Estimated by a model fitted to DFT

Crystal	Symmetry	System	Theory	Remark	Result
CaF2	Fm-3m	Ga substituting for Ca next to substitutional Sb on the Ca sublattice	ML-estimated HSE06	shallow levels aren't counted	-2/-4 level, VBM-referenced 9.01 eV
cubic GaP	-	Na_Ga-Fe_i pair	surrogate HSE06	shallow levels aren't counted	energy of the -1/-2 transition above the valence band top 1.98 eV
monoclinic HfO2	-	single Mo atom replacing Hf in the first coordination shell of Nb substituting for Hf	ML-predicted HSE06	shallow levels aren't counted	ε(+1/0) − E_V 3.73 eV
C-type Y2O3	-	substitutional Zn on the Y site paired with a single N atom replacing O at nearest-neighbour distance	estimated HSE06	shallow levels aren't counted	ε(+5/+4) referenced to the valence band edge 0.12 eV